Machine-learning estimates, not calculations

| formula | symmetry | system | functional | remark | transition level above valence band (0/-1) [eV] |
|---|---|---|---|---|---|
| HfO₂ | Pca2₁ | cadmium replacing hafnium neighboring tungsten replacing hafnium | ML-estimated HSE06 | shallow levels aren't counted | 3.43 |